# Machine-learning estimates for real and hypothetical materials (not first-principles results)

ML-r²SCAN predicts that tetragonal Co2YGe2 (space group I4_1/a) (remark: without LO-TO splitting) has a maximum zone-center phonon frequency (no LO-TO splitting) of 287 cm⁻¹.
ML-r²SCAN gives C16H16N2O2S (space group P-1) an average electron effective mass of 6.9 m_0.
ML-r2SCAN with HSE06 band edges predicts that a N substitutional on O (NO) in barium tungstate-II (remark: further charges may be stable) has a charge-state transition level (−1/0) referenced to the VBM of 2.16 eV.
ML-r2SCAN+rVV10 gives bilayer PI3 (remark: this method failed a lab check) a work of separation W_sep of 0.202 J/m².
ML-r²SCAN predicts that monoclinic Mg2Te3O8 (space group C2/c) (absolute temperature 300 K) has a κ_lat without phonon-isotope scattering of 3.13 W/mK.
ML-r2SCAN+rVV10 gives the (130) surface of orthorhombic La2Se2S (space group Imm2) an IP of 5.26 eV.
ML-DD-RSH-CAM gives H in an interstitial position (H_i) in monoclinic K3BAs2 (space group C2/c) (remark: further charges may be stable) a charge-state transition level (−1/0) referenced to the VBM of 1.58 eV.
ML-r2SCAN+rVV10 with HSE06 band edges gives 1L BiOI in contact with MoSi2(110) (remark: this method failed a lab check) an electron injection barrier of -0.61 eV.
ML-r2SCAN+rVV10 predicts that the (010) surface of triclinic Sc12Ge5S28 (space group P1) has a surface energy γ of 0.64 J/m².
ML-r2SCAN+rVV10 gives triclinic C12H8BrPdN2 (space group P-1) a K_0 of 13.8 GPa.
ML-HSE predicts that trigonal Sc3Cs3Te2Se4 (space group P-3m1) has a predicted energy gap of 1.30 eV.
ML-r2SCAN+rVV10 gives monoclinic Tl4GeS4 (space group Cc) (remark: without LO-TO splitting) a maximum zone-center phonon frequency (no LO-TO splitting) of 382 cm⁻¹.
ML-r²SCAN gives orthorhombic AlGaFr2O4 (space group Pbca) (temperature: 300) a direction-averaged phonon thermal conductivity of the isotopically pure crystal at 300 K from the Boltzmann transport equation with r2SCAN of 1.01 W/mK.
ML-r2SCAN+rVV10 gives amorphous Ti28Hf25Si26Nb21 oxide (remark: a learned potential made the glass) a mass density ρ_m of 4.86 g/cm³.
ML-r²SCAN gives H in the Ta matrix (T = 600 K) a free energy of solute segregation to grain boundaries of -0.61 eV.
ML-r2SCAN with HSE06's shift predicts that amorphous 74.2HfO2·25.8Y2O3 (remark: a learned potential made the glass; this method failed a lab check) has a predicted Tauc gap of 5.49 eV.
ML-r²SCAN predicts that monoclinic NaSi5As2 (space group C2/m) has a hole effective mass m_p* of 0.52 m_0.
ML-r²SCAN predicts that tetragonal AlAg5F8 (space group I-4) has a K_0 of 59 GPa.
ML-HSE06 with spin-orbit coupling where it matters, over all directions gives triclinic Ra4Ge5Si3O20 (space group P1) (carriers: electrons) an average electron effective mass of 0.45 m_0.
ML-HSE06 + spin-orbit coupling predicts that the Al0.9375Ga0.0625As0.5625P0.4375–In0.125Al0.5625Ga0.3125P heterointerface (substrate: GaAs(110)) (remark: this method failed a lab check) has a VBO (Al0.9375Ga0.0625As0.5625P0.4375 − In0.125Al0.5625Ga0.3125P) of 0.02 eV.
ML-r2SCAN with HSE06 band edges predicts that Ru2P on Si(111), with segregated Er (remark: this method failed a lab check; 4f levels left out) has an electron injection barrier of 0.38 eV.
ML-r²SCAN predicts that amorphous Fe73B23Co4 (remark: a learned potential made the glass; the modulus is about 15% above a fully relaxed glass's) has a tensile modulus of 184 GPa.
ML-r2SCAN+rVV10 predicts that orthorhombic C10H8I3InO2 (space group Pccm) has a hole effective mass m_p* of 2.45 m_0.
ML-r²SCAN gives monoclinic Li2BeSiO4 (lithium beryllium silicate) (space group P2/c) an enthalpy of formation of -2.79 eV per atom.